Surrogate-model predictions

Within estimated r²SCAN+rVV10, the cubic ScB12(110)/orthorhombic BaPd(010) interface is found to have a work of interfacial separation of 2.2 J/m2. Within estimated r²SCAN+rVV10, the hexagonal YB2(11-20)/orthorhombic LaRhO3(100) interface (remark: this method failed a lab check: work of separation) is found to have a work of interfacial separation of 4.34 J/m2. the cubic ErMg(110)/cubic ZnS(110) interface was studied in estimated r²SCAN+rVV10 (remark: this method failed a lab check: work of separation), where its work of interfacial separation equals 2.08 J/m2. the tetragonal HfH2(112)/cubic NbC(100) interface was studied in estimated r²SCAN+rVV10, where its work of interfacial separation equals 2.87 J/m2. the cubic LaCd(111)/trigonal Ag2BaS2(0001) interface was studied in estimated r²SCAN+rVV10 (remark: this method failed a lab check: work of separation), where its work of interfacial separation equals 2.23 J/m2. the cubic Pb(100)/cubic Ca3SnO(100) interface was studied in estimated r²SCAN+rVV10 (remark: this method failed a lab check: work of separation), where its work of interfacial separation equals 0.8 J/m2. the cubic VH2(111)/orthorhombic Ga(100) interface was studied in estimated r²SCAN+rVV10, where its work of interfacial separation equals 1.4 J/m2. Within estimated r²SCAN+rVV10, the orthorhombic PtGe2(010)/tetragonal GeO2(100) interface (remark: this method failed a lab check: work of separation) is found to have a work of interfacial separation of 0.65 J/m2. P6/mmm MgB2(10-10) on Fd-3m LiGa(110) was studied in estimated r²SCAN+rVV10, where its work of interfacial separation equals 2.4 J/m2. Within estimated r²SCAN+rVV10, the cubic RbAu(110)/cubic CuBr(110) interface is found to have a work of interfacial separation of 0.48 J/m2. the hexagonal WC(10-11)/tetragonal Pt2Si(112) interface was studied in estimated r²SCAN+rVV10, where its work of interfacial separation equals 3.61 J/m2. I-42d AgGaS2(101) on F-43m CdS(110) was studied in estimated r²SCAN+rVV10, where its work of interfacial separation equals 0.8 J/m2. Pnma Ru2Si(100) on P-4m2 AlInP2(100) [zincblende (110)] was studied in estimated r²SCAN+rVV10 (remark: this method failed a lab check: work of separation), where its work of interfacial separation equals 3.26 J/m2. the tetragonal Cr5B3(101)/cubic Ir2P(110) interface was studied in estimated r²SCAN+rVV10, where its work of interfacial separation equals 4.56 J/m2. the cubic FeRh(110)/cubic InP(110) interface was studied in estimated r²SCAN+rVV10 (remark: this method failed a lab check: work of separation), where its work of interfacial separation equals 2.08 J/m2. Within estimated r²SCAN+rVV10, Rh(111) on ZrO2(001) (tetragonal zirconia structure) (remark: this method failed a lab check: a work of adhesion's change between two substrates) is found to have a work of separation (WoS) of 1.5 J/m2.